Surrogate-model predictions for materials that may not exist (not simulated directly)

ML-r2SCAN+rVV10 shifted to the HSE06 gap run on AgNaNpTe₃ (Cmcm, #63) finished: photovoltaic efficiency limit of a 0.5 μm film from direct optical transitions = 24.8 %
ML-r2SCAN shifted to the HSE06 gap + spin-orbit coupling run on Nd₃O₄S₃Sc (Amm2, #38) finished: photovoltaic efficiency limit of a 0.5 μm film from direct optical transitions = 3.3 %
ML-r2SCAN shifted to the HSE06 gap run on GaNiS₄Sc (Imma, #74) finished: photovoltaic efficiency limit of a 0.5 μm film from direct optical transitions = 19.8 %
ML-r2SCAN shifted to the HSE06 gap + spin-orbit coupling run on Na₂Pb₃Se₆Th (C2/m, #12) finished: photovoltaic efficiency limit of a 0.5 μm film from direct optical transitions = 19.5 %
ML-r2SCAN+rVV10 shifted to the HSE06 gap run on GdAt2Cl (C2/m) finished: photovoltaic efficiency limit of a 0.5 μm film from direct optical transitions = 1.6 %
ML-r2SCAN shifted to the HSE06 gap run on Ca₄N₂S (Cmcm, #63) finished: photovoltaic efficiency limit of a 0.5 μm film from direct optical transitions = 17.8 %
ML-r2SCAN shifted to the HSE06 gap + spin-orbit coupling run on Br₈Cs₃Tl₅ (R-3m, #166) finished: photovoltaic efficiency limit of a 0.5 μm film from direct optical transitions = 2.4 %
ML-r2SCAN+rVV10 shifted to the HSE06 gap run on MgO₁₂Se₃ (P-1, #2) finished: photovoltaic efficiency limit of a 0.5 μm film from direct optical transitions = 0.7 %
ML-r2SCAN+rVV10 shifted to the HSE06 gap run on AgAt₂Li (P3m1, #156) finished: photovoltaic efficiency limit of a 0.5 μm film from direct optical transitions = 18.2 %
ML-r2SCAN shifted to the HSE06 gap run on Cu₃La₃O₂₀Sr₆Ti₃ (Cm, #8) finished: photovoltaic efficiency limit of a 0.5 μm film from direct optical transitions = 21.3 %
ML-r2SCAN shifted to the HSE06 gap run on LiV3Cu6Au2S12 (P-42m) finished: photovoltaic efficiency limit of a 0.5 μm film from direct optical transitions = 16.3 %
ML-r2SCAN+rVV10 shifted to the HSE06 gap run on HfNa₂Pb₃S₆ (C2/m, #12) finished: photovoltaic efficiency limit of a 0.5 μm film from direct optical transitions = 8.5 %
ML-r2SCAN shifted to the HSE06 gap run on F₆Ra₂Zn (I4/mmm, #139) finished: photovoltaic efficiency limit of a 0.5 μm film from direct optical transitions = 0.0 %
ML-r2SCAN shifted to the HSE06 gap run on CuS₂Y (Pnma, #62) finished: photovoltaic efficiency limit of a 0.5 μm film from direct optical transitions = 4.5 %
ML-r2SCAN+U shifted to the HSE06 gap run on GeLi₂Mo₃O₈ (P6₃mc, #186) finished: photovoltaic efficiency limit of a 0.5 μm film from direct optical transitions = 22.0 %
ML-r2SCAN+rVV10 shifted to the HSE06 gap run on Se22H24P2O6S (P1) finished: photovoltaic efficiency limit of a 0.5 μm film from direct optical transitions = 7.2 %
ML-r2SCAN+U shifted to the HSE06 gap run on AlCaLaO₆Ti (Pc, #7) finished: photovoltaic efficiency limit of a 0.5 μm film from direct optical transitions = 0.0 %
ML-r2SCAN shifted to the HSE06 gap run on CoS₇Sb₃Si (P6₃, #173) finished: photovoltaic efficiency limit of a 0.5 μm film from direct optical transitions = 17.0 %
ML-r2SCAN+U shifted to the HSE06 gap run on Ba₂Cr₂O₁₃Ti₄ (C2/m, #12) finished: photovoltaic efficiency limit of a 0.5 μm film from direct optical transitions = 0.4 %
ML-r2SCAN shifted to the HSE06 gap run on HgLiP (P4/nmm, #129) finished: photovoltaic efficiency limit of a 0.5 μm film from direct optical transitions = 20.4 %
ML-r2SCAN+rVV10 shifted to the HSE06 gap run on Al₁₀H₁₂S₄ (P2₁/c, #14) finished: photovoltaic efficiency limit of a 0.5 μm film from direct optical transitions = 1.4 %
ML-r2SCAN shifted to the HSE06 gap run on La₂NiS₄ (Pna2₁, #33) finished: photovoltaic efficiency limit of a 0.5 μm film from direct optical transitions = 22.2 %
ML-r2SCAN shifted to the HSE06 gap run on KAgHgF6 (P3m1) finished: photovoltaic efficiency limit of a 0.5 μm film from direct optical transitions = 8.5 %
ML-r2SCAN shifted to the HSE06 gap + spin-orbit coupling run on Cl₃F₃K₂Te (Cc, #9) finished: photovoltaic efficiency limit of a 0.5 μm film from direct optical transitions = 0.0 %